Approximate values: calculated results with some random noise added.

In the approximate DFT (r2SCAN) description of Ga in place of Al or In at the interface of In0.5Al0.5As on InP(001) (1.43×10¹⁴ per cm²), the segregation energy from bulk In₀.₅Al₀.₅As is 0.0 eV.
This section concerns B_Ge or B_Si at the interface between Si and the Si₀.₇₅Ge₀.₂₅(001) substrate (1.66×10¹⁴ cm⁻²) (remark: the alloy is an ordered stand-in), whose segregation energy from bulk Si₀.₇₅Ge₀.₂₅ in approximate DFT (r2SCAN) is about -0.01 eV.
Evaluating the segregation energy from bulk InAs for interstitial H at the InAs/GaSb(001) interface (1.33×10¹⁴ cm⁻²) with approximate hybrid DFT (HSE06) gives about -0.1 eV.
If you need the segregation energy from bulk Si₀.₅Ge₀.₅ for Na_i at the Si₀.₅Ge₀.₅/Ge(001) heterointerface (0.78×10¹⁴ cm⁻²) (remark: the alloy is an ordered stand-in), approximate DFT (r2SCAN) gives 0.08 eV.
Evaluating the interface segregation energy E_seg with respect to bulk Si for the Ge/Si(001) heterostructure with an interfacial Ge or Si atom replaced by Zn (1.69×10¹⁴ cm⁻²) with approximate hybrid DFT (HSE06) gives about -0.94 eV.
Our approximate DFT (r2SCAN) estimate of the interface segregation energy E_seg with respect to bulk Ge for substitutional Si on the Ge site at the GaAs/Ge(001) interface (1.55×10¹⁴ cm⁻²) is about -0.08 eV.
Question: For gallium substituted for germanium or silicon at the interface of Si₀.₅Ge₀.₅ grown on Si(111) (0.65×10¹⁴ cm⁻²) (remark: the alloy is an ordered stand-in), what is the segregation energy from bulk Si₀.₅Ge₀.₅ in approximate DFT (r2SCAN)? Answer: about 0.01 eV.
The segregation energy from bulk Si₀.₅Ge₀.₅ for H_i at the Si₀.₅Ge₀.₅/Si(110) heterointerface (1.19×10¹⁴ cm⁻²) (remark: the alloy is an ordered stand-in), according to approximate DFT (r2SCAN), is 0.0 eV.
Based on approximate DFT (r2SCAN), the interface segregation energy E_seg with respect to bulk Si for S in place of Ge or Si at the interface of Si on Si0.75Ge0.25(001) (1.66×10¹⁴ per cm²) (remark: the alloy is an ordered stand-in) is estimated at -0.10 eV.
The segregation energy from bulk In₀.₅Al₀.₅As for Cd in place of Al, Ga or In at the interface of In0.5Al0.5As on In0.5Ga0.5As(001) (1.44×10¹⁴ per cm²), according to approximate DFT (r2SCAN), is -0.1 eV.
The table lists the approximate hybrid DFT (HSE06) segregation energy from bulk Si₀.₅Ge₀.₅ for Sn in place of Ge or Si at the interface of Si0.5Ge0.5 on Si(110) (1.19×10¹⁴ per cm²) (remark: the alloy is an ordered stand-in) as -0.1 eV.
As for arsenic substituted for germanium or silicon at the interface of Si₀.₅Ge₀.₅ grown on Si(111) (0.65×10¹⁴ cm⁻²) (remark: the alloy is an ordered stand-in), the interface segregation energy E_seg with respect to bulk Si with approximate DFT (r2SCAN) comes out at -0.1 eV.
We report the approximate DFT (r2SCAN) interface segregation energy E_seg with respect to bulk Si for As_Ge or As_Si at the interface between Si and the Si₀.₇₅Ge₀.₂₅(001) substrate (0.83×10¹⁴ cm⁻²) (remark: the alloy is an ordered stand-in) as about 0.02 eV.
